# Approximate values from a learned model for real and hypothetical materials (not simulated directly)

[ML-r2SCAN shifted to the HSE06 gap] Co2Zn6TiC7O24 [P-1]: photovoltaic efficiency limit of a 0.5 μm film from direct optical transitions = 0 %
[ML-r2SCAN+rVV10 shifted to the HSE06 gap] LaCs5Br8 [I-4]: static index of refraction (electronic only) = 1.7